crystal, space group, functional, resistivity ρ at 300 K [μΩ-cm]
hexagonal Rh2Y, "P63/mmc, #194", ML-PBEsol+SOC, 49
cubic Ga4Sr3C3, "Fm-3m, #225", ML-r2SCAN meta-GGA, 70